Estimated by a model fitted to DFT

Q: What does estimated r²SCAN+rVV10 give for Cu2ZnGeSe4 (001) [I-42m] on LaAlO3 (110) [Pm-3m]?
A: The work of separation (WoS) is 0.72 J/m².

Task: estimate the estimated r²SCAN+rVV10 result for HfMo2 (111) [Fd-3m] on Li2S (111) [Fm-3m] (remark: this method failed a lab check: work of separation).
Answer: work of separation (WoS) 1.28 J/m²

Q: What does estimated r²SCAN+rVV10 give for Fd-3m YIr2(100) on P-3m1 Sm2O2S(01-11) (remark: this method failed a lab check: work of separation)?
A: The work of separation (WoS) is 1.55 J/m².

Task: estimate the estimated r²SCAN+rVV10 result for Gd2BiO2 (001) [I4/mmm] on CaP (10-10) [P-62m] (remark: this method failed a lab check: work of separation).
Answer: work of separation (WoS) 1.65 J/m²

Task: estimate the estimated r²SCAN+rVV10 result for PtGe2 (010) [Pnnm] on CdTe (110) [F-43m] (remark: this method failed a lab check: work of separation).
Answer: work of separation (WoS) 0.68 J/m²

Task: estimate the estimated r²SCAN+rVV10 result for Fm-3m ZrO2(110) on C2/c YNbO4(010).
Answer: work of separation (WoS) 1.31 J/m²

Task: estimate the estimated r²SCAN+rVV10 result for Pm-3m ThTe(110) on Cmc21 Bi2SiO5(100) (remark: this method failed a lab check: work of separation).
Answer: work of separation (WoS) 3.37 J/m²

Task: estimate the estimated r²SCAN+rVV10 result for KYS2 (10-14) [R-3m] on InS (010) [Pnnm].
Answer: work of separation (WoS) 0.87 J/m²